{"compound": "AlV3O9", "space_group": "P-6c2, hexagonal", "method": "ML-r2SCAN+U and HSE06", "static dielectric constant ε0": 7.0}
{"compound": "HgBeS2", "space_group": "Cm, monoclinic", "method": "ML-r2SCAN and r2SCAN+rVV10", "static dielectric constant ε0": 14.2}
{"compound": "dilanthanum trisulfide", "space_group": "P31c, trigonal", "method": "ML-r2SCAN meta-GGA", "static dielectric constant ε0": 20.8}
{"compound": "Ag2FeGeSe4", "space_group": "Pmn21, orthorhombic", "method": "ML-r2SCAN and r2SCAN+rVV10", "static dielectric constant ε0": 11.2}
{"compound": "LGS", "space_group": "P3, trigonal", "method": "ML-r2SCAN meta-GGA", "static dielectric constant ε0": 25.3}
{"compound": "Al4SnS8", "space_group": "R3m, rhombohedral", "method": "ML-r2SCAN meta-GGA", "static dielectric constant ε0": 11.5}
{"compound": "Ba2CoTiO6", "space_group": "C2/m", "method": "ML-r2SCAN+U and HSE06", "static dielectric constant ε0": 31.0}
{"compound": "Na3In2GaSe6", "space_group": "C2", "method": "ML-r2SCAN and r2SCAN+rVV10", "static dielectric constant ε0": 9.9}
{"compound": "Cu2Nb2O7", "space_group": "Fdd2, orthorhombic", "method": "ML-PBEsol+U", "static dielectric constant ε0": 36.1}
{"compound": "uranyl metaborate", "space_group": "C2/c, monoclinic", "method": "ML-r2SCANh", "static dielectric constant ε0": 6.7}
{"compound": "CsRbSi2Se5", "space_group": "P42/mnm, tetragonal", "method": "ML-r2SCAN meta-GGA", "static dielectric constant ε0": 6.51}
{"compound": "Rb2P2", "space_group": "P-62m, hexagonal", "method": "ML-r2SCAN and r2SCAN+rVV10", "static dielectric constant ε0": 7.9}
{"compound": "BaMg2WN4", "space_group": "Pmn21, orthorhombic", "method": "ML-r2SCAN meta-GGA", "static dielectric constant ε0": 11.5}
{"compound": "YZnAsO", "space_group": "P4/nmm, tetragonal", "method": "ML-r2SCAN meta-GGA", "static dielectric constant ε0": 23.5}
{"compound": "Ba3Hf2O7", "space_group": "I4/mmm", "method": "ML-r2SCAN and r2SCAN+rVV10", "static dielectric constant ε0": 28.1}
{"compound": "SnPt2O6", "space_group": "C2/m, monoclinic", "method": "ML-r2SCAN+U and HSE06", "static dielectric constant ε0": 9.7}
{"compound": "La4B6O15", "space_group": "C2/c, monoclinic", "method": "ML-r2SCAN meta-GGA", "static dielectric constant ε0": 14.2}
{"compound": "cesium peroxydisulfate", "space_group": "P21/c, monoclinic", "method": "ML-r2SCAN, with HSE06's ε∞", "static dielectric constant ε0": 5.35}
{"compound": "manganese selenogallate", "space_group": "I-42m, tetragonal", "method": "ML-r2SCAN and PBEsol+U", "static dielectric constant ε0": 10.4}
{"compound": "Zn8Te2Se5S", "space_group": "P3m1, trigonal", "method": "ML-HSEsol", "static dielectric constant ε0": 9.2}
{"compound": "Fe5O7", "space_group": "Cm, monoclinic", "method": "ML-PBEsol+U", "static dielectric constant ε0": 29.7}
{"compound": "Mg6SnO8", "space_group": "Fm-3m", "method": "ML-HSE06 hybrid DFT", "static dielectric constant ε0": 9.6}
{"compound": "magnesium wolframate", "space_group": "I41/a, tetragonal", "method": "ML-r2SCAN+U", "static dielectric constant ε0": 16.4}
{"compound": "BaAg2SnTe4", "space_group": "I222, orthorhombic", "method": "ML-r2SCANh", "static dielectric constant ε0": 14.0}